Machine-learning estimates, not calculations

polar orthorhombic HfO2, Lu atom occupying a Hf site next to Ta at a Hf site | estimated HSE06 (remark: shallow levels aren't counted) | -5/-6 transition level relative to the CBM (downward): 0.25 eV
α-Al2O3, Te in place of one O atom paired with a vacancy on the O site | ML-predicted HSE06 (remark: shallow levels aren't counted) | CBM-referenced depth of ε(-1/-2): 0.47 eV
rhombohedral LaAlO3, Ca on La's site next to Na on La's site | estimated HSE06 (remark: shallow levels aren't counted) | ε(0/-1) measured down from the conduction band edge: 4.85 eV
monoclinic ZrO2, Ca_Zr-S_O complex | surrogate HSE06 (remark: shallow levels aren't counted) | ε(+2/0) measured down from the conduction band edge: 3.32 eV
bulk 2H-WSe2, C on the Se sublattice adjacent to Sr on the W sublattice | estimated HSE06 (remark: shallow levels aren't counted) | depth of the -2/-3 level below the CBM: 0.06 eV
bixbyite Y2O3, zinc atom occupying an yttrium site paired with a vacant oxygen site | estimated HSE06 (remark: shallow levels aren't counted) | transition level below conduction band (+2/+1): 5.02 eV
α-GaN, Si on Ga's site next to interstitial Fe | ML-predicted HSE06 (remark: shallow levels aren't counted) | +3/+2 thermodynamic level below the CBM: 2.85 eV
4H-SiC, complex of K replacing a C atom and a Cl interstitial | surrogate HSE06 (remark: shallow levels aren't counted) | charge transition level (0/-1) below the conduction band minimum: 1.3 eV